# Values estimated by a neural network (not first-principles results)

With ML-r2SCAN meta-GGA, we obtain for KSb(AsO<sub>4</sub>)<sub>2</sub> (Pmmn, No. 59) a binding energy of the electron polaron of 151 meV.
With ML-r2SCAN meta-GGA, we obtain for Ba5Nb4O15 (P3) a binding energy of the electron polaron of 279 meV.
With ML-r2SCAN meta-GGA, we obtain for Dy<sub>3</sub>BO<sub>6</sub> (Ia-3, No. 206) a binding energy of the electron polaron of 149 meV.
Calculations on ScAlIrO<sub>6</sub> (P-31c, No. 163) with ML-r2SCAN meta-GGA yield a binding energy of the electron polaron of 124 meV.
Calculations on Sr2Sc2O5 (P4/mmm) with ML-r2SCAN meta-GGA yield a binding energy of the electron polaron of 172 meV.
Calculations on double perovskite Sr<sub>2</sub>TbRuO<sub>6</sub> with ML-r2SCAN meta-GGA yield a binding energy of the electron polaron of 123 meV.
With ML-r2SCAN meta-GGA, we obtain for CsMo<sub>2</sub>SbO<sub>8</sub> (P-4n2, No. 118) a binding energy of the electron polaron of 291 meV.
With ML-r2SCAN meta-GGA, we obtain for BiIrPo (P2<sub>1</sub>3, No. 198) a binding energy of the electron polaron of 3 meV.
Calculations on Ho(OH)<sub>2</sub>Br (P2<sub>1</sub>/m, No. 11) with ML-r2SCAN+rVV10 and r2SCAN yield a binding energy of the electron polaron of 146 meV.
Calculations on NaScZrO4 (Imma) with ML-r2SCAN+rVV10 and r2SCAN yield a binding energy of the electron polaron of 222 meV.
Calculations on AgCdGaTe3 (I-42d) with ML-r2SCAN meta-GGA yield a binding energy of the electron polaron of 3 meV.
Calculations on PbGaNbO<sub>5</sub> (C2/c, No. 15) with ML-r2SCAN meta-GGA yield a binding energy of the electron polaron of 200 meV.
Calculations on Sn<sub>4</sub>TeRhO<sub>5</sub>F<sub>7</sub> (R-3m, No. 166) with ML-r2SCAN meta-GGA yield a binding energy of the electron polaron of 126 meV.
Calculations on C16H12O (P-1) with ML-r2SCAN meta-GGA yield a binding energy of the electron polaron of 92 meV.
With ML-r2SCAN meta-GGA, we obtain for Hf<sub>2</sub>(BO<sub>4</sub>)(PO<sub>4</sub>) (I-4, No. 82) a binding energy of the electron polaron of 350 meV.
With ML-r2SCAN+rVV10 and r2SCAN, we obtain for BaLi<sub>2</sub>Ga<sub>4</sub>Te<sub>3</sub>Se<sub>5</sub> (C2, No. 5) a binding energy of the electron polaron of 26 meV.